Machine-learning estimates, not calculations

At the surrogate HSE06 level, Ca replacing Zr next to Cl in an interstitial position in m-ZrO₂ shows a pairing energy for EF at midgap (energy cost of separating the pair) of 0.83 eV.

According to ML-estimated r2SCAN, diffusion of interstitial Zr in zinc-blende InP (No. 216) (2+ charge state) has a migration barrier of 1.49 eV.

According to ML-estimated HSE06, Y replacing C next to a native C interstitial in 4H-SiC has a pairing energy for Y_C⁺¹ + Cᵢ⁺¹ → (Y_C-Cᵢ)⁺² (energy cost of separating the pair) of 2.35 eV.

According to ML-estimated HSE06, P on Ga's site next to Re on Ga's site in zinc-blende GaAs (F-43m) has a pairing energy for P_Ga⁰ + Re_Ga⁰ → (P_Ga-Re_Ga)⁰ (energy cost of separating the pair) of 0.4 eV.

At the ML-predicted HSE06 level, Fe replacing Si next to a native O interstitial in low quartz (SiO₂) shows a pairing energy for EF at the VBM (energy cost of separating the pair) of 0.57 eV.

According to estimated r2SCAN, diffusion of interstitial Pd in zinc-blende GaSb (No. 216) (neutral charge state) has a migration barrier of 0.29 eV.

According to surrogate HSE06, F on P's site next to O on P's site in zinc-blende GaP (F-43m) has a pairing energy for F_P⁺¹ + O_P⁺¹ → (F_P-O_P)⁺² (energy cost of separating the pair) of 0.32 eV.

At the estimated HSE06 level, Ta replacing Ga next to Zr replacing Ga in β-Ga₂O₃ (No. 12) shows a pairing energy for neutral defects (energy cost of separating the pair) of 0.18 eV.

According to surrogate HSE06, Mg replacing Zn next to P replacing Zn in zinc-blende ZnSe (No. 216) has a pairing energy for neutral defects (energy cost of separating the pair) of 0.23 eV.

At the ML-estimated HSE06 level, Fe in an interstitial position next to N in an interstitial position in Si-I (remark: shallow levels aren't counted) shows a donor level (0/+1) above Ev of 0.55 eV.

At the ML-predicted HSE06 level, Te replacing O next to a Mg-site vacancy in periclase (MgO) shows a pairing energy for Te_O⁺³ + V_Mg⁺¹ → (Te_O-V_Mg)⁺⁴ (energy cost of separating the pair) of 6.16 eV.

According to surrogate HSE06, Li replacing Y next to an Y-site vacancy in C-type Y₂O₃ has a pairing energy for EF at the CBM (energy cost of separating the pair) of -1.4 eV.